{"formula": "V2TaHfGe2", "sg": "P4mm, #99", "xc": "ML-r2SCAN", "E_form [eV per atom]": -0.57}
{"formula": "Sr4C3O11", "sg": "P2/c, #13", "xc": "an ML model of an optimally tuned hybrid", "estimated Eg [eV]": 8.39}
{"formula": "WMoInScO8", "sg": "Pmm2, #25", "case": "T/K = 300", "xc": "ML-r2SCAN+U", "kL (no isotope scattering) [W/m·K]": 3.02}
{"formula": "In(101)/monolayer SnS2 junction", "xc": "ML-r2SCAN+rVV10", "unrelaxed work of adhesion [J/m²]": 0.61}
{"formula": "Ag(111) on a Li2CO3(001) (zabuyelite structure) substrate", "xc": "ML-r2SCAN+rVV10", "remark": "this method failed a lab check", "separation work [J/m²]": 0.39}
{"formula": "Ir(111)/monolayer PdSe2 junction", "xc": "ML-r2SCAN+rVV10", "unrelaxed work of adhesion [J/m²]": 2.70}
{"formula": "Pm-3m Fe4N(100)/Fd-3m C(100) contact", "xc": "ML-r2SCAN+rVV10 with HSE06 band edges", "remark": "this method failed a lab check", "electron injection barrier [eV]": 4.33}
{"formula": "BeHgCu2O5", "sg": "P2, #3", "case": "(10-1) facet", "xc": "ML-r2SCAN+rVV10", "E_vac − EF [eV]": 6.23}
{"formula": "SrGa2O4 (strontium gallate)", "sg": "Pnma, #62", "case": "tungsten dopant on a gallium site, at the defect's most favorable μ limit", "xc": "ML-r2SCAN with HSE06 band edges", "remark": "further charges may be stable", "defect formation enthalpy with the Fermi energy at midgap [eV]": -0.25}
{"formula": "Ag6KSe4", "sg": "I4/mmm, #139", "case": "(001) facet", "xc": "ML-r2SCAN", "γ_surf [J/m²]": 0.24}
{"formula": "Cd0.5Zn0.5Se/Cd0.25Mg0.75S0.6875Se0.3125, strained to Zn0.875Cd0.125Se (001)", "xc": "ML-HSE06+SOC", "remark": "this method failed a lab check", "CBO (second layer relative to the first layer) [eV]": 0.60}
{"formula": "ScBiK2Se4", "sg": "P2/m, #10", "case": "aluminum dopant on a scandium site", "xc": "ML-r2SCAN+rVV10 with HSE06 band edges", "remark": "further charges may be stable", "trap level Et − Ev (1+/0) [eV]": 0.01}
{"formula": "NiAl(110) on a Hf-terminated SrHfO3(101) (orthorhombic perovskite structure) substrate", "xc": "ML-r2SCAN+rVV10", "remark": "this method failed a lab check", "separation work [J/m²]": 1.50}
{"formula": "AgCaO2", "sg": "Cmmm, #65", "xc": "ML-r2SCAN+rVV10", "estimated Eg [eV]": 0.00}
{"formula": "glassy TiZrSiOx (Ti:Zr:Si = 62:26:12)", "xc": "ML-r2SCAN", "remark": "a learned potential made the glass", "static dielectric constant ε0": 23.0}
{"formula": "Sr2AlH8PtI2", "sg": "P212121, #19", "xc": "ML-r2SCAN", "high-frequency dielectric constant ε∞ (r2SCAN)": 4.69}